## V6PtAl in Pm-3
ML-r²SCAN results
plasma frequency ωp: 2.49 eV

## crystalline ReZr on an a-SiO2 substrate
ML-r²SCAN results
remark: a learned potential made the glass
unrelaxed W_sep: 3.08 J/m^2

## tetragonal Zn3CaS4 in #113, at 300 K
ML-r²SCAN results
lattice thermal conductivity without isotope scattering: 5.2 W/m-K

## body-centered tetragonal In(101)/rhombohedral Sb2TeSe2(0001) stack
ML-r2SCAN+rVV10 results
remark: this method failed a lab check
separation work: 0.44 J/m^2